Machine-learning estimates, not calculations

crystal	theory	remark	ideal work of separation [J m-2]
CuAl$_{2}$(211)/B$_{13}$C$_{2}$(0001) interface	ML-predicted r2SCAN+rVV10	-	3.29
Ta$_{5}$B$_{6}$(010)/BaTiF$_{6}$(10$\bar{1}$0) interface	ML-predicted r2SCAN+rVV10	this method failed a lab check: work of separation	0.63
Au(111) on CaO(110) (rock salt structure)	ML-predicted r2SCAN+rVV10	this method failed a lab check: a work of adhesion's change between two substrates	1.12
KYS$_{2}$(10$\bar{1}$4)/rhombohedral CuAlO$_{2}$(01$\bar{1}$2) interface	ML-predicted r2SCAN+rVV10	-	0.64
NiB(010)/PdAs$_{2}$(110) interface	ML-predicted r2SCAN+rVV10	-	1.74
NaRhO$_{2}$(10$\bar{1}$4)/NaI(110) interface	ML-predicted r2SCAN+rVV10	-	0.61
Ta$_{2}$N(11$\bar{2}$$\bar{1}$)/CaMg$_{2}$Bi$_{2}$(10$\bar{1}$1) interface	ML-predicted r2SCAN+rVV10	this method failed a lab check: work of separation	1.35
BaCl$_{2}$(100)/SnTe(100) interface	ML-predicted r2SCAN+rVV10	-	0.42
ScAlCO(01$\bar{1}$2)/MgSe(100) interface	ML-predicted r2SCAN+rVV10	-	0.49
Po(100)/ZnSnF$_{6}$(01$\bar{1}$2) interface	ML-predicted r2SCAN+rVV10	this method failed a lab check: work of separation	0.35
NdZn(110)/tetragonal YSi$_{2}$(001) interface	ML-predicted r2SCAN+rVV10	-	2.21
LaTe(100)/BiOBr(001) interface	ML-predicted r2SCAN+rVV10	this method failed a lab check: work of separation	0.46